# Values estimated by a neural network

[ML-HSE06] Na5BiO5 in C2/m: electronic permittivity = 3.17
[ML-r2SCAN] Zn3BeS4 in I-42m: electronic permittivity by r2SCAN = 5.34